| Crystal | Theory | Remark | Result |
|---|---|---|---|
| PbHf0.25Sn0.75O3/PbTiO3 on BaZrO3(001) | an ML model of a dielectric-dependent hybrid + SOC | this method failed a lab check | conduction band offset ΔE_c (positive if lower in PbHf₀.₂₅Sn₀.₇₅O₃) -0.69 eV |
| junction between β-Al₀.₇₅Ga₁.₂₅O₃ and β-Al₀.₇₅In₀.₅Ga₀.₇₅O₃ on a (001) β-Ga₂O₃ substrate | an ML model of a dielectric-dependent hybrid + SOC | this method failed a lab check | conduction band offset ΔE_c (positive if lower in β-Al₀.₇₅Ga₁.₂₅O₃) -0.57 eV |